## Ba6UTiMnSbTe12 [P-1]
ML-r2SCAN+rVV10 results
max. phononic bandgap width: 12 cm⁻¹

## SbPO3 [P21/c]
ML-r2SCAN+rVV10 results
max. phononic bandgap width: 168 cm⁻¹

## PtFeHf2O6 [P1]
ML-r2SCAN+U results
max. phononic bandgap width: 18 cm⁻¹

## rhombohedral Ba4NdCo3O12 [R-3m]
ML-r2SCAN+U results
max. phononic bandgap width: 49 cm⁻¹

## orthorhombic Cs2RbCoCl6 [Immm]
ML-r2SCAN+U+rVV10 results
max. phononic bandgap width: 41 cm⁻¹

## orthorhombic InZr3N5 [Cmcm]
ML-r2SCAN meta-GGA results
max. phononic bandgap width: 0 cm⁻¹

## monoclinic Ca6Te5Se [C2/m]
ML-r2SCAN+rVV10 results
max. phononic bandgap width: 4 cm⁻¹

## monoclinic Cs3PdH5 [Cc]
ML-r2SCAN meta-GGA results
max. phononic bandgap width: 702 cm⁻¹

## hexagonal Na3Sr2B6O12F [P63/m]
ML-r2SCAN meta-GGA results
max. phononic bandgap width: 192 cm⁻¹

## triclinic Li2NiW2O8 [P-1]
ML-r2SCAN+U results
max. phononic bandgap width: 15 cm⁻¹

## orthorhombic Sr2PdO4 [Cmmm]
ML-r2SCAN+rVV10 results
max. phononic bandgap width: 1 cm⁻¹

## cubic AgIrO3 [F-43m]
ML-r2SCAN meta-GGA results
max. phononic bandgap width: 95 cm⁻¹

## triclinic Ba5FeSi6O18 [P-1]
ML-r2SCAN+U results
max. phononic bandgap width: 127 cm⁻¹

## triclinic SbZrO4 [P-1]
ML-r2SCAN meta-GGA results
max. phononic bandgap width: 5 cm⁻¹

## rhombohedral Na3Ag3ZnF8 [R-3m]
ML-r2SCAN meta-GGA results
max. phononic bandgap width: 3 cm⁻¹

## monoclinic CsNa3Ag2As2 [Cc]
ML-r2SCAN+rVV10 results
max. phononic bandgap width: 10 cm⁻¹

## rhombohedral Ag3GaTe3 [R-3]
ML-r2SCAN+rVV10 results
max. phononic bandgap width: 8 cm⁻¹

## tetragonal palladium diphosphide [P-4]
ML-r2SCAN meta-GGA results
max. phononic bandgap width: 40 cm⁻¹

## tetragonal holmium thiophosphate [I41/acd]
ML-r2SCAN meta-GGA results
max. phononic bandgap width: 125 cm⁻¹

## orthorhombic CaZnO2 [Pnma]
ML-r2SCAN meta-GGA results
max. phononic bandgap width: 3 cm⁻¹

## monoclinic NdGd3Ag4P8O28 [P21]
ML-r2SCAN meta-GGA results
max. phononic bandgap width: 202 cm⁻¹

## Ba2PGaO5 [Imma]
ML-r2SCAN meta-GGA results
max. phononic bandgap width: 238 cm⁻¹

## rhombohedral BaZnTe2O8 [R-3]
ML-r2SCAN meta-GGA results
max. phononic bandgap width: 224 cm⁻¹

## trigonal DyAlTeO6 [P-31c]
ML-r2SCAN+U results
max. phononic bandgap width: 38 cm⁻¹